Sr(NH3)2F2 (C2/m); ML-r2SCAN shifted to the HSE06 gap+SOC; direct contribution to the absorption coefficient at 589 nm: 0.0 per μm
Ca10EuHg3Br28 (calcium europium mercury bromide) (C222_1); ML-r2SCAN+rVV10 shifted to the HSE06 gap; direct contribution to the absorption coefficient at 589 nm: 0.1 per μm
ordered SrMgGe0.5Si0.5 (C2); ML-r2SCAN shifted to the HSE06 gap; direct contribution to the absorption coefficient at 589 nm: 50.5 per μm
TlSnCl3 (thallium tin trichloride) (R-3); ML-r2SCAN+rVV10 shifted to the HSE06 gap; direct contribution to the absorption coefficient at 589 nm: 0.0 per μm
Rb2Rh2SnO6 (rubidium rhodium tin oxide) (C2/m); ML-r2SCAN shifted to the HSE06 gap; direct contribution to the absorption coefficient at 589 nm: 0.0 per μm
V2ZnHgF10 (C2/c); ML-r2SCAN+U shifted to the HSE06 gap; direct contribution to the absorption coefficient at 589 nm: 0.0 per μm
CuCeBr6 (copper cerium bromide) (C2/m); ML-r2SCAN+rVV10 shifted to the HSE06 gap; direct contribution to the absorption coefficient at 589 nm: 2.5 per μm
LaAg3Se3 (lanthanum silver selenide) (R-3); ML-r2SCAN shifted to the HSE06 gap; direct contribution to the absorption coefficient at 589 nm: 3.2 per μm